Pbca PdSe2(001)/P63/mmc MoSe2(0001), coincidence cell 2 | ML-r2SCAN+rVV10 with HSE06 band edges | valence offset (film less substrate): 0.3 eV
GaV3S9 in C2/c, No. 15, (10-1) face | ML-r²SCAN | ionization energy: 6.1 eV
MgZn15Nb8As24 in P-1, No. 2 | ML-r2SCANh | formation energy: -0.4 eV per atom
GaGeSbTe glass (atomic ratio Ga:Ge:Sb:Te = 46:23:4:27) | ML-r2SCAN+rVV10 (remark: a learned potential made the glass) | density: 5.4 g/cm³
Y7AlW8O32 in P31m, No. 157, at 300 K | ML-r2SCAN+U | isotopically pure lattice thermal conductivity: 4 W/(m K)
NiRh2SnIn2 in P63/mmc, No. 194 | ML-r²SCAN | estimated band gap: 0.0 eV
La3Sc6In7N16 in I-42d, No. 122, V_In migration, ion charge: 3, path: the easiest | ML-r2SCAN on a learned potential's paths | migration barrier: 1.6 eV
germanium diphosphide (GeP2) in Pbam, No. 55, chromium-on-phosphorus substitution, in the growth that favours it most | ML-r2SCAN+rVV10 with HSE06 band edges (remark: further charges may be stable) | formation energy with Fermi level in mid gap: 2.5 eV
Na2Sr2MoO6 in C2/m, No. 12, (001) face | ML-r²SCAN | surface energy: 0.6 J/m²
I4/mmm La2O2Te(101) on I41/amd CaCrO4(110) | ML-r2SCAN+rVV10 with HSE06 band edges | valence offset (film less substrate): 3.3 eV
amorphous Si<sub>0.55</sub>La<sub>0.35</sub>Al<sub>0.1</sub>O<sub>x</sub>N<sub>y</sub> (N/(N+O) = 0.39) | ML-r2SCAN+rVV10 (remark: a learned potential made the glass) | density: 4.4 g/cm³
CaLa2Zn3F14 in P-4m2, No. 115 | ML-r²SCAN | static dielectric constant: 11
Cmce P(010) on Pm-3m TmTl(110) | ML-r2SCAN+rVV10 (remark: this method failed a lab check) | work of separation: 1.2 J/m²
BaGe2As2 in P42mc, No. 105, temperature: 300 | ML-r²SCAN | mean lattice thermal conductivity with one isotope of each element at 300 K by the Boltzmann equation in r2SCAN: 1.5 W/(m K)
ScRe2 in P63/mmc, No. 194, (10-10) face | ML-r²SCAN | work function: 3.6 eV
Mg2Pd3O8 in C2/m, No. 12, (100) face | ML-r2SCAN+rVV10 | ionization energy: 7.0 eV
NaTlGa2Te3 in P2/m, No. 10, (131) face | ML-r2SCAN+rVV10 | surface energy: 0.4 J/m²
SrIn2SiN4 in Pmn21, No. 31, (110) face | ML-RPBE | adsorption energy of C by RPBE: 3.3 eV
Li2CdCl4 in P4122, No. 91, (100) face, from the bulk band edges | ML-HSE | ionization energy: 8.4 eV
Bi5TiSbWO15 in Cc, No. 9, neutral oxygen vacancy, O-rich | ML-r²SCAN | formation energy: 2.7 eV
P42/mnm MnF2(101)/R-3 BaSnF6(11-20) | ML-r2SCAN+rVV10 with HSE06 band edges | valence offset (film less substrate): 4.1 eV
Ta2CBi2 in R-3m, Ta migration by the vacancy mechanism, path: the easiest | ML-r2SCAN on a learned potential's paths | migration barrier: 2.4 eV
SrTb2Se4 in Pnma | ML-r²SCAN | mean lattice thermal conductivity with one isotope of each element at 300 K by the Boltzmann equation in r2SCAN: 1.7 W/(m K)
Ni2Si(100)/Al3Sc(111) interface | ML-r2SCAN+rVV10 (remark: this method failed a lab check) | work of separation: 3.3 J/m²
Pd3Sn2Te2 in P21/c, No. 14 | ML-r²SCAN | plasma frequency: 3.0 eV
Ca3Fe2O5F2 in I4/mmm, No. 139 | ML-r2SCAN+U+rVV10 | hole mass: 0.9 m_e
thallium hexafluorogermanate (Tl2GeF6) in P-3m1, No. 164 | ML-r²SCAN | electron effective mass: 0.6 electron masses
Ca2AgF6 in P-1, No. 2 | ML-r²SCAN | shear modulus: 33 GPa
Ca4Bi2O9 in R32, No. 155 | ML-r²SCAN | formation energy: -2.2 eV per atom
P43212 ZnP2(001)/I-42d CuInS2(110) | ML-r2SCAN+rVV10 with HSE06 band edges | valence offset (film less substrate): -0.1 eV
CaHg2As3P in P2, interstitial As | ML-r2SCAN with HSE06 band edges (remark: further charges may be stable) | transition level above valence band (0/-1): 0.5 eV
Au2P4O13 in C2/c, No. 15, chlorine-on-oxygen substitution, in the growth that favours it most | ML-r2SCAN with HSE06 band edges (remark: further charges may be stable) | formation energy with Fermi level in mid gap: 1.8 eV